| formula | symmetry | case | method | remark | formation energy with the Fermi level at midgap [eV] |
|---|---|---|---|---|---|
| CuGaO2 | R-3m, No. 166 | N at the O position (N_O), growth conditions most conducive to defect formation | ML-r2SCAN with HSE06 band edges | further charges may be stable | 3.08 |